At the ML-HSE06 + spin-orbit coupling level, the GaAs–Cd0.5Mg0.5S0.9375Te0.0625 heterointerface on a (001) GaAs substrate (remark: this method failed a lab check) shows a conduction band lineup (Cd0.5Mg0.5S0.9375Te0.0625 measured from GaAs) of -0.10 eV. According to ML-r2SCAN with HSE06 band edges, the H vacancy in TlZn2(HPO4)(PO4) (space group P-1, #2) (at the defect's most favorable μ limit) (remark: further charges may be stable) has a defect formation energy with E_F halfway between the VBM and CBM of 0.19 eV. At the ML-r2SCAN level, the FeNi7Rh2(01-1) surface (space group P-1, #2) shows a workfunction of 4.92 eV. At the ML-r2SCAN level, SmTc2 (space group Pnna, #52) shows a bulk modulus of 155 GPa. According to ML-r2SCAN, an amorphous SiO2/HfO2 stack with an oxide layer whose cations are 50% praseodymium and 50% phosphorus (remark: a learned potential made the glass; this method failed a lab check; the HfO2 is largely crystalline) has a Vth change of -0.463 V. At the ML-r2SCAN+rVV10 level, non-crystalline Se-As-Ge (35 at.% As and 11 at.% Ge, balance Se) (remark: a learned potential made the glass) shows an energy of formation of -0.07 eV atom⁻¹. According to ML-PBEsol + spin-orbit coupling, LaPt5 (space group P6/mmm) has an electrical resistivity at 300 K of 27.2 uOhm cm. According to ML-r2SCAN+rVV10 with HSE06 band edges, P63/mmc VP(10-10) on P-31m SrSb2O6(10-11) (remark: this method failed a lab check) has a φ_Bn of 0.66 eV. At the ML-HSE06 level, a substitutional Sr impurity at the Cu site in Cu2GaAlTe4 (space group I-4, #82) (remark: further charges may be stable) shows a donor level (1+/0) above E_v of 1.48 eV. According to ML-r2SCAN, V2Ga5 on CdTe(110) has a γ_int of 1.13 J/m². According to ML-r2SCAN, HfMoC2 (space group R3m, #160) has a predicted band gap of 0.00 eV. According to ML-r2SCAN, a-ZrO2 covered by largely disordered Hf3Pt, with 2 interfacial O atoms per nm² (remark: a learned potential made the glass) has an unrelaxed W_ad of 4.62 J/m². At the ML-HSE06 level, a substitutional F impurity at the O site in CaO2 (space group C2/c, #15) (remark: further charges may be stable) shows an acceptor level (0/1−) above E_v of 1.73 eV. At the ML-r2SCAN level, a-ZrO2 covered by crystalline HfReCr2 (remark: a learned potential made the glass) shows an unrelaxed W_ad of 4.10 J/m². At the ML-r2SCAN+rVV10 level, La6Mn5Tl4Sn5O25 (space group Cmc21, #36) shows an effective mass of electrons of 0.74 mₑ. At the ML-r2SCAN level, a-Al2O3 covered by CaTi (remark: a learned potential made the glass) shows an unrelaxed W_ad of 2.96 J/m². According to ML-HSE06, TiRu2GaSi (space group Pca21) has a predicted band gap of 0.00 eV. At the ML-HSE06 level, Na2IrInCl6 (space group R3, #146) shows a predicted band gap of 3.17 eV. According to ML-r2SCAN, a-HfO2 covered by HfTi (remark: a learned potential made the glass) has an unrelaxed W_ad of 4.14 J/m². According to ML-r2SCAN+rVV10, Ga2Te5(101) on top of CuAl2(110) (remark: this method failed a lab check) has a work of separation W_sep of 1.11 J/m². According to ML-r2SCAN, the Th3BeN(010) surface (space group Cmcm, #63) has a specific surface energy of 1.02 J/m². According to ML-HSE06, Rh on Nb's site in RhNb3O9 (space group C2/m) (remark: further charges may be stable) has an acceptor level (0/1−) above E_v of 0.63 eV. According to ML-r2SCAN, ScZnIn6Pd3 (space group C2/m) has a modulus of rigidity of 29.3 GPa. At the ML-r2SCAN with HSE06 band edges level, ZrNi on AlGaN2(0001) (remark: this method failed a lab check) shows a φ_Bn of 1.09 eV.